Surrogate-model predictions

Crystal & Functional & Remark & Work of separation W_sep [J m-2] \\
\hline
P4/mmm MnGa(001) grown on P2_1/c Ca3WO6(010) & surrogate r2SCAN+rVV10 & this method failed a lab check: work of separation & 1.84 \\
I4/mmm NbGa3(001) on I4/mmm Tb2O2Te(102) & surrogate r2SCAN+rVV10 & this method failed a lab check: work of separation & 1.27 \\
rock salt-structured KCl(110) with a V(110) overlayer & surrogate r2SCAN+rVV10 & this method failed a lab check: a work of adhesion's change between two substrates & 0.61 \\
Fm-3m TiN(100) grown on P6_3/mmc AgCoO2(10-10) & surrogate r2SCAN+rVV10 & this method failed a lab check: work of separation & 1.73 \\